# Neural-network predictions for possibly hypothetical materials (not calculations)

Calculations on V3CrZn [No. 12] with ML-r2SCAN meta-GGA yield a Drude plasma energy ħΩ_p of 2.48 eV. Calculations on AgScCr2O8·2H2O [P-1] with ML-r2SCAN meta-GGA yield an ε(0) of 10.7. Calculations on scandium-site sodium in Rh7ScO12 [#148] with an ML model of the study of a defect (r²SCAN, against HSE06's band edges, with one trapped carrier's self-interaction removed) (remark: further charges may be stable) yield a defect formation energy for a midgap Fermi level, minimized over the allowed atomic chemical potentials of 0.36 eV. With ML-r²SCAN+rVV10 with HSE06 band edges, we obtain for Ca on Al's site in In7AlP8 [F-43m] (remark: further charges may be stable) an E(-/0) - E_VBM of 0.10 eV.